# ML estimates for known or invented materials (not calculations)

[ML-r²SCAN with HSE06 band edges] ordered Si0.5Ge0.5SeS (Aea2, #41), Ge monovacancy (V(Ge)) (remark: further charges may be stable): (1+/0) level relative to the valence band maximum = 0.79 eV
[ML-r²SCAN] diamond(100) with an IrSi overlayer: interface energy E_int = 3.97 J/m²
[ML-r²SCAN] CuSiBS4 (P-4m2, #115): optical permittivity ε_opt = 6.54
[ML-r²SCAN with HSE06 band edges] CdP2 (cadmium diphosphide) (I4_122, #98), Si substituting for P (Si(P)), at the defect's most favorable μ limit (remark: further charges may be stable): formation energy with the Fermi level at midgap = 1.50 eV
[ML-r²SCAN+rVV10 with HSE06 band edges] cubic HfO2(110) on a Zn2PN3(100) substrate: valence-band edge of HfO2 above that of Zn2PN3 = -1.33 eV
[ML-r²SCAN on a learned potential's paths] Nb3GeH8 (P6/mmm, #191), vacancy-mediated H self-diffusion, path: the easiest: migration energy = 0.57 eV
[ML-r²SCAN+rVV10] C20H17BrN2O4 (P1): formation energy per atom = -0.15 eV/atom
[ML-r²SCAN] CaCo2In9 (P6/mmm): modulus of rigidity (G) = 32.1 GPa
[ML-r²SCAN+U] RhOF (Pmc2_1, #26): effective mass of a hole (m*h) = 2.92 m₀
[an ML model of the study of adsorption in HSE06+D4 (starting from r²SCAN's structures)] (110)-oriented Sr2NiUO6 surface (Fm-3m, #225): hydrogen adsorption energy E_ads at the HSE06-D4 level = -1.03 eV
[ML-r²SCAN+rVV10] C2H8AuClN4S2 (C2/c): estimated band gap = 3.16 eV
[ML-HSE06 + spin-orbit coupling] HgMgS (Hg fraction 0.0625)/InGaP (In fraction 0.625) heterostructure, pseudomorphic on InP(110) (remark: this method failed a lab check): conduction-band edge of In0.625Ga0.375P above that of Hg0.0625Mg0.9375S = -0.50 eV
[ML-r²SCAN] largely disordered Ca3Sc on amorphous Al2O3 with 7 O/nm² between them (remark: a learned potential made the glass): unrelaxed interfacial separation energy per unit area = 2.60 J/m²
[ML-r²SCAN] Sc4Ru2RhC2N (Pnma, #62), pair of Rh_Ru and Ru_Rh antisite defects, charge: 0: site-exchange energy for two neighboring atoms = 0.35 eV
[ML-r²SCAN+U] SrGd2LiO6 (P-1): bulk modulus B = 101 GPa
[ML-r²SCAN] amorphous Fe72Cu28 (remark: a learned potential made the glass): mass density = 7.95 g/cm3
[ML-r²SCAN+rVV10] Ti3AlN(111)/InOF(100) (remark: this method failed a lab check): work of separation = 3.67 J/m²
[ML-r²SCAN] Cs3Ce2Sn4C14 (P6/mmm, #191): αV/3 at 300 K = 13.6 10⁻⁶/K
[an ML model of a dielectric-dependent hybrid + spin-orbit coupling] K0.5Ag0.5Nb0.5Sb0.5O3/Sr0.5Ca0.5Sn0.25Ti0.75O3 heterostructure, pseudomorphic on PbTiO3(001) (remark: this method failed a lab check): valence-band edge of K0.5Ag0.5Nb0.5Sb0.5O3 above that of Sr0.5Ca0.5Sn0.25Ti0.75O3 = 0.09 eV
[ML-r²SCAN] Zr21Si6C6Sb22 (P-3m1, #164): modulus of rigidity (G) = 47.4 GPa
[ML-r²SCAN+rVV10] RbLuCuSe3 (Cmcm, #63): modulus of rigidity (G) = 16.7 GPa
[ML-r²SCAN] SrScAlTiO6 (Cm, #8): effective mass of a hole (m*h) = 2.66 m₀
[ML-r²SCAN+rVV10] zinc germanium indium oxide glass (Ge/(Zn+Ge+In) = 0.37, In/(Zn+Ge+In) = 0.07) (remark: a learned potential made the glass): formation energy relative to the pure elements = -1.67 eV/atom
[ML-r²SCAN+rVV10] KAgBi (P-4m2, #115): formation energy per atom = -0.22 eV/atom